Rough figures, taken from calculations and perturbed at random.

Estimated lowest energy found at a separation of 4.52 Å relative to the nearest-neighbor pair (charge state 0) for Al on Si's site next to Sb on Si's site in diamond cubic Si (Fd-3m) (approximate DFT (r2SCAN)): about 0.49 eV.
Approximate hybrid DFT (HSE06) puts the Eb (neutral defects, energy released on pairing) for a pair made of a phosphorus substitutional and a sulfur substitutional in germanium-I at 0.71 eV.
For β-Ga2O3 (001) with a ZrSi overlayer (remark: this method failed its lab check), the approximate r2SCAN with HSE06 band edges p-SBH is about 5.0 eV.
Note that the approximate r2SCAN (Ansatz, on a learned potential's structure, coarse mesh) average segregation energy per defect for a (11-23) grain boundary in Ru with C in hole 1 is -0.9 eV.
We consider a pair made of a zirconium atom occupying a silicon lattice site and the oxygen self-interstitial in alpha-quartz silicon(IV) oxide (P3_221), for which the approximate hybrid DFT (HSE06) Eb (neutral defects, energy released on pairing) is 0.5 eV.
For a Ga0.4375In0.5625P/Ga0.75In0.25P heterostructure (substrate: GaAs(001)), the conduction-band offset (In0.25Ga0.75P minus In0.5625Ga0.4375P) at the approximate HSE06 + spin-orbit coupling level of theory is about 0.14 eV.
The approximate hybrid DFT (HSE06) functional places the Eb (EF at midgap, energy released on pairing) for a pair made of an yttrium atom occupying a hafnium lattice site and an oxygen vacancy in ferroelectric orthorhombic hafnium(IV) oxide at 0.59 eV.
The approximate hybrid DFT (HSE06) solute partitioning energy from silicon into Si0.5Ge0.5 for C_Ge or C_Si at the Si0.5Ge0.5/Si(001) interface (2D concentration of 1.69×10¹⁴ atoms per cm²) (remark: the alloy is an ordered stand-in) is about 0.09 eV.
With exchange and correlation described by approximate r2SCAN with HSE06 band edges, the p-SBH for 4H-SiC (000-1) with a BaSi6 overlayer (remark: this method failed its lab check) is 1.7 eV.
Approximate DFT (r2SCAN) predicts the Eb ((F_O-N_O)[4+] formed from F_O[+] + N_O[3+], energy released on pairing) for a pair made of a fluorine atom occupying an oxygen lattice site and a nitrogen atom occupying an oxygen lattice site in rhombohedral perovskite lanthanum aluminium oxide to be about -0.34 eV.
The short answer is that the approximate DFT (r2SCAN) three-dimensional diffusion barrier (upper limit) for interstitial phosphorus (P_i) diffusion in α-quartz germanium(IV) oxide (P3_121, net charge +5) is about 2.79 eV.
The table lists the approximate hybrid DFT (HSE06) charge-state transition level (-/0) referenced to the VBM for a nitrogen-on-boron antisite in h-boron nitride (P6_3/mmc) (remark: the host may rearrange around N_B(-1)) as 5.13 eV.
Turning to a pair made of a magnesium atom occupying a silicon lattice site and copper in an interstitial position in low quartz (silicon(IV) oxide) (remark: Mg_Si–Cu_i(0) can rearrange into a lower defect; Mg_Si–Cu_i can rearrange into a lower defect), the approximate hybrid DFT (HSE06) Eb ((Mg_Si-Cu_i)[0] formed from Mg_Si[-] + Cu_i[+], energy released on pairing) amounts to 3.50 eV.
With exchange and correlation described by approximate hybrid DFT (HSE06), the Eb (neutral defects, energy released on pairing) for a pair made of a fluorine atom occupying an oxygen lattice site and a nitrogen atom occupying an oxygen lattice site in monoclinic gallium sesquioxide is 2.66 eV.
